Machine-learning estimates, not calculations

We ran surrogate r2SCAN on vanadium migration by the interstitial mechanism in HfO2 (space group Pca21) (polar orthorhombic, charge 0) and found that its migration barrier is 2.2 eV. When a complex of Ti occupying one Si site and one S atom in place of a host Si atom at nearest-neighbour separation in 4H-SiC (space group P63mc) is calculated with estimated HSE06, the binding energy (positive if they attract) (S_Si(+2) + Ti_Si(0) → S_Si–Ti_Si(+2)) is 0.17 eV.